Output of a DFT surrogate for real and hypothetical materials (not first-principles results).

Calculations on Au2 Ba1 Ga2 (space group I4/mmm) with ML-PBEsol+SOC yield a resistivity at 300 K of 39.7 μΩ cm.

With ML-DFT (PBEsol), we obtain for Ge1 Mn2 Sc1 (space group Pmmm) a resistivity at 300 K of 84 μΩ cm.

Calculations on Sc2Ti6Fe2Si3Ni25 (space group Ibam) with ML-r2SCAN meta-GGA yield a resistivity at 300 K of 57 μΩ cm.

With ML-r2SCAN meta-GGA, we obtain for In1 Ni1 Y1 (space group Pmm2) a resistivity at 300 K of 45.7 μΩ cm.

With ML-r2SCAN meta-GGA, we obtain for Ge15 Sr7 Ta5 (space group P3m1) a resistivity at 300 K of 136 μΩ cm.

Calculations on Ga1 Pt1 Th1 (space group P-62m) with ML-r2SCAN meta-GGA yield a resistivity at 300 K of 39.7 μΩ cm.

With ML-r2SCAN meta-GGA, we obtain for La3Y9In4Ge2 (space group P-62m) a resistivity at 300 K of 181 μΩ cm.

Calculations on Al12 Ge13 Mg6 Nb1 Pm3 Sc1 (space group Amm2) with ML-r2SCAN meta-GGA yield a resistivity at 300 K of 56 μΩ cm.

With ML-r2SCAN meta-GGA, we obtain for Li4B3C5 (space group P63/mmc) a resistivity at 300 K of 9.5 μΩ cm.

With ML-r2SCAN meta-GGA, we obtain for Co2 P1 (space group P-62m) a resistivity at 300 K of 77 μΩ cm.

Calculations on Si3 Ta5 (space group I4/mcm) with ML-r2SCAN meta-GGA yield a resistivity at 300 K of 40.5 μΩ cm.

With ML-r2SCAN meta-GGA, we obtain for Ta3Be2GeC (space group Fd-3m) a resistivity at 300 K of 95 μΩ cm.